Estimates from a network trained on simulations for real and hypothetical materials (not simulated directly):

| formula | theory | mass per unit volume [g cm⁻³] |
|---|---|---|
| glassy MgSiScON (19 at.% Mg, 14.7 at.% Si, 9.5 at.% Sc, 44.8 at.% O and 11.9 at.% N) | an ML model of a learned potential | 3.1 |
| glassy S-Te-Ge (27 at.% Te and 12 at.% Ge, balance S) | an ML model of a learned potential | 3.5 |
| amorphous Si85Ti11Y4 oxynitride with 39% N | an ML model of a learned potential | 2.8 |
| glassy As-Sb-S (27 at.% Sb and 10 at.% S, balance As) | an ML model of a learned potential | 5.0 |
| glassy lanthanum silicon aluminum titanium oxide (Si/(La+Si+Al+Ti) = 0.33, Al/(La+Si+Al+Ti) = 0.27, Ti/(La+Si+Al+Ti) = 0.05) | an ML model of a learned potential | 4.1 |
| glassy Si-Se-S-Te-Ga (32 at.% Se, 17 at.% S, 12 at.% Te and 6 at.% Ga, balance Si) | an ML model of a learned potential | 3.1 |
| glassy Se-As-Ga (16 at.% As and 8 at.% Ga, balance Se) | an ML model of a learned potential | 4.3 |
| amorphous Al51Pr26Ga23 oxynitride with 30% N | an ML model of a learned potential | 4.4 |
| glassy magnesium aluminum silicon oxide (Al/(Mg+Al+Si) = 0.32, Si/(Mg+Al+Si) = 0.22) | an ML model of a learned potential | 2.8 |
| glassy Se-As-Sb (27 at.% As and 19 at.% Sb, balance Se) | an ML model of a learned potential | 4.7 |
| amorphous Ge22Se78 | an ML model of a learned potential | 3.9 |
| amorphous Se54Mg40Ti6 oxynitride with 40% N | an ML model of a learned potential | 3.7 |
| glassy SiYMgTiON (19.2 at.% Si, 10 at.% Y, 9.6 at.% Mg, 2.9 at.% Ti, 37.3 at.% O and 21 at.% N) | an ML model of a learned potential | 3.6 |
| glassy SiAlYON (25.4 at.% Si, 8.5 at.% Al, 4.6 at.% Y, 43.7 at.% O and 17.8 at.% N) | an ML model of a learned potential | 3.0 |
| glassy SiScAlON (24.1 at.% Si, 9.4 at.% Sc, 4.1 at.% Al, 49.9 at.% O and 12.5 at.% N) | an ML model of a learned potential | 2.8 |
| glassy silicon yttrium oxide (Si0.88Y0.12O1.94) | an ML model of a learned potential | 2.5 |
| glassy aluminum silicon magnesium titanium oxide (Si/(Al+Si+Mg+Ti) = 0.43, Mg/(Al+Si+Mg+Ti) = 0.07, Ti/(Al+Si+Mg+Ti) = 0.03) | an ML model of a learned potential | 2.5 |
| glassy Ge-Ga (38 at.% Ga, balance Ge) | an ML model of a learned potential | 4.9 |
| amorphous Ge54S46 | an ML model of a learned potential | 3.7 |
| glassy SiAlTiON (32.2 at.% Si, 4.2 at.% Al, 1.5 at.% Ti, 39.1 at.% O and 23 at.% N) | an ML model of a learned potential | 2.7 |
| glassy GaTiON (37.7 at.% Ga, 3.3 at.% Ti, 50.7 at.% O and 8.3 at.% N) | an ML model of a learned potential | 4.4 |
| amorphous Si12Ga6Se82 | an ML model of a learned potential | 3.8 |
| glassy silicon magnesium tantalum oxide (Mg/(Si+Mg+Ta) = 0.24, Ta/(Si+Mg+Ta) = 0.2) | an ML model of a learned potential | 3.6 |
| glassy S-Te-Sb-Ga (25 at.% Te, 24 at.% Sb and 13 at.% Ga, balance S) | an ML model of a learned potential | 4.7 |